This document contains no calculations or measurements, only machine-learned estimates of what each named method would give. Some random noise has been added.

The surrogate HSE06 functional places the neutral-pair binding energy for the Fe interstitial paired with Nb at an interstitial site at nearest-neighbour distance in ZnS at 2.7 eV.
The value we adopt for the surrogate HSE06 cumulative binding energy of a vacancy decorated with one In and two N on adjacent substitutional sites in Si (Fd-3m) (remark: all defects neutral) is 6.6 eV.
Q: What is the surrogate r2SCAN+rVV10 relaxed work of adhesion for In(101) on TiO2-ended cubic perovskite-type SrTiO3(001) with 6.6e14 N atoms per square centimetre between them (remark: this method failed a lab check: a work of adhesion's change between two substrates)? A: about 1.18 J/m².
In this work, the complex binding energy (sum of the two neutral formation energies minus that of the neutral pair) for substitutional Y on the Si site directly beside the S_i defect in SiGe, ordered as zinc blende (the real alloy is random) at the surrogate HSE06 level is about 2.24 eV.
The surrogate HSE06 value of the interstitial trapping energy (energy before capture minus energy after, neutral charge states throughout) for an extra Al atom between lattice sites added to the dopant-decorated vacancy P2V in Si is 4.9 eV.
For the work of adhesion (energy per area to part the interface into relaxed surfaces, leaving the impurity where the energy is lower) for the Rh(111)/lithium niobate-type LiTaO3(10-10) interface after the addition of 1.1e15 atoms/cm² of N (remark: this method failed a lab check: a work of adhesion's change between two substrates), the surrogate r2SCAN+rVV10 value is 0.3 J/m2.
With surrogate r2SCAN+rVV10, the relaxed film-substrate work of separation for the Ru(0001)/PbO(001) (litharge structure) boundary decorated with 10.5 atoms/nm² of C (remark: this method failed a lab check: a work of adhesion's change between two substrates) is 0.3 J/m².
According to surrogate HSE06, the interstitial binding energy (relative to the existing neutral cluster and a distant neutral interstitial, positive if bound) for the complex formed when the Mo interstitial joins a vacancy whose nearest neighbours include one S in germanium equals 2.6 eV.
In the surrogate r2SCAN+rVV10 description of the Nb(110)/Zr-ended CaZrO3(010) (orthorhombic perovskite structure) boundary decorated with 10.1 atoms of F per square nanometre (remark: this method failed a lab check: a work of adhesion's change between two substrates), the separation energy per unit area (after relaxation, impurity kept on the side that minimizes the energy) is 1.04 J/m2.
Surrogate HSE06 predicts the overall binding energy for the dopant-decorated vacancy As2Be2V in Ge (remark: all defects neutral) to be 4.6 eV.
Modelling Cd substituting for Zn next to interstitial Ag in ZnS (F-43m) with surrogate HSE06, one finds that the pair binding energy (energy of the isolated neutral defects minus that of the neutral pair) is 0.85 eV.
Note that the surrogate r2SCAN dopant segregation energy for an interface between TiSi and SiGe(110) containing the Sn_Si substitutional defect (remark: an idealized interface) is -0.6 eV.
For the segregation energy of a single Mn interstitial at the interface between MoNi4 (relaxed from COD 1523776) and Ge(001) (remark: an idealized interface), surrogate r2SCAN yields -2.76 eV.
Evaluating the neutral complex binding energy for ZnSe containing a vacancy left by a missing Zn atom and the Fe interstitial as nearest neighbours with surrogate HSE06 gives 4.4 eV.
If surrogate r2SCAN is used for interstitial Cu where Er meets Si(001) (remark: an idealized interface), the resulting dopant segregation energy is about -2.0 eV.
We report the surrogate HSE06 pair stabilization energy (energy saved by combining two neutral defects into a neutral complex) for N on the O sublattice and Si on the O sublattice on neighbouring sites in monoclinic ZrO2 as 1.6 eV.
The value we adopt for the surrogate r2SCAN work of adhesion (energy per area to part the interface into relaxed surfaces, leaving the impurity where the energy is lower) of CoAl(110) on TiO2(101) (rutile structure) with Si at a coverage of 0.61 ML between them (remark: not checked against measurements) is 1.1 J/m².
